Learned estimates of DFT results for possibly hypothetical materials

Calculations on C12H8Cl5NO in P-1 with ML-DFT-r2SCAN yield a ΔE to next CB of 0.06 eV. Calculations on K3BiSe3 in P213 with ML-r2SCAN+rVV10 yield a ΔE to next CB of 0.00 eV. Calculations on Cs6PrZrBr3Cl10 in P1 with ML-r2SCAN+rVV10 yield a ΔE to next CB of 0.04 eV. Calculations on ordered CdTe₀.₂₅S₀.₇₅ in I-42m, No. 121 with ML-DFT-r2SCAN yield a ΔE to next CB of 2.01 eV. With ML-r2SCAN+rVV10, we obtain for Cs₂BaThSe₄ in Pc, No. 7 a ΔE to next CB of 0.28 eV. With ML-r2SCAN+rVV10, we obtain for C₅H₆F₁₀O in Pmc2₁, No. 26 a ΔE to next CB of 0.07 eV. With ML-DFT-r2SCAN, we obtain for ZnIn₂SnO₆ in R3, No. 146 a ΔE to next CB of 4.13 eV. With ML-r2SCAN+rVV10, we obtain for Ag5SbS4Br2 in P-1 a ΔE to next CB of 0.80 eV. Calculations on Ba₂Au₂ClF₁₃ in P3, No. 143 with ML-DFT-r2SCAN yield a ΔE to next CB of 0.03 eV. Calculations on Mg₂Nb₂O₇ in P2₁, No. 4 with ML-DFT-r2SCAN yield a ΔE to next CB of 0.04 eV. Calculations on Cs₂MgTiS₄ in Fddd, No. 70 with ML-r2SCAN+rVV10 yield a ΔE to next CB of 0.02 eV. With ML-DFT-r2SCAN, we obtain for Sr₃WO₅Cl₂ in Cmcm, No. 63 a ΔE to next CB of 0.04 eV. Calculations on CaNd₂Se₄ in Fd-3m, No. 227 with ML-r2SCAN+rVV10 yield a ΔE to next CB of 0.02 eV. With ML-r2SCAN+rVV10, we obtain for Cs₃Sc₂Nb₂Br₁₄Cl₃ in Fmm2, No. 42 a ΔE to next CB of 0.06 eV. Calculations on K₂RbNa₃Zr₃Se₉ in C2/c, No. 15 with ML-r2SCAN+rVV10 yield a ΔE to next CB of 0.02 eV. Calculations on N₁₃H₁₁ClO₄ in P-1, No. 2 with ML-r2SCAN+rVV10 yield a ΔE to next CB of 0.69 eV. With ML-DFT-r2SCAN, we obtain for K₂Al₂O(FeO₃)₂ in P2₁/c, No. 14 a ΔE to next CB of 0.02 eV. Calculations on AlAgAsPO₇ in C2, No. 5 with ML-DFT-r2SCAN yield a ΔE to next CB of 2.77 eV. With ML-r2SCAN+rVV10, we obtain for NaCaYCl₆ in P-31c, No. 163 a ΔE to next CB of 0.00 eV. With ML-DFT-r2SCAN, we obtain for CaBi₂F₈ in P4/mcc, No. 124 a ΔE to next CB of 0.37 eV. Calculations on Tb2S3 in Fddd with ML-r2SCAN+rVV10 yield a ΔE to next CB of 0.13 eV. Calculations on LiTlSiF₆ in Cm, No. 8 with ML-DFT-r2SCAN yield a ΔE to next CB of 1.47 eV. With ML-DFT-r2SCAN, we obtain for LiTcO₄ (lithium pertechnetate) in P-1, No. 2 a ΔE to next CB of 0.00 eV. Calculations on C₁₅H₁₆O₃S in P-1, No. 2 with ML-r2SCAN+rVV10 yield a ΔE to next CB of 0.07 eV. Calculations on PtTlF7 in P21/c with ML-DFT-r2SCAN yield a ΔE to next CB of 0.44 eV. With ML-DFT-r2SCAN, we obtain for K₂Na₂SrH₁₂N₆ in P6₃, No. 173 a ΔE to next CB of 1.15 eV. With ML-DFT-r2SCAN, we obtain for ordered NaNbSe₁.₅S₀.₅ in P3m1, No. 156 a ΔE to next CB of 0.50 eV. Calculations on Li11Al3GeF24 in P31m with ML-DFT-r2SCAN yield a ΔE to next CB of 1.18 eV. With ML-r2SCAN+rVV10, we obtain for Ni₃H₇N₃O₃S in P2₁/c, No. 14 a ΔE to next CB of 0.04 eV. With ML-DFT-r2SCAN, we obtain for Ag₂Cs₂Se₅ in C2/c, No. 15 a ΔE to next CB of 0.09 eV. With ML-r2SCAN+rVV10, we obtain for K₂InCl₄F in P4/mmm, No. 123 a ΔE to next CB of 2.61 eV. With ML-r2SCAN+rVV10, we obtain for S3Sb2 in C2/m a ΔE to next CB of 0.26 eV.